Output of a DFT surrogate for possibly hypothetical materials (not simulated directly)

Calculations on Sc2HfAcRb3S9 [C2/m, #12] with ML-r2SCAN+rVV10 yield an effective mass of electrons of 1.0 m0. With ML-HSE, we obtain for the (101) facet of CuLuS2 [Pnma, #62] (from the bulk band edges) an ionization potential of 6.1 eV. Calculations on Ru2CaGe2 [I4/mmm, #139] with ML-r²SCAN yield a resistivity ρ at 300 K of 26 μΩ-cm. Calculations on the neutral O vacancy in Ta3LiO8 [Ibam, #72] (O-rich) with ML-r²SCAN yield a defect formation enthalpy ΔHf of 5.7 eV.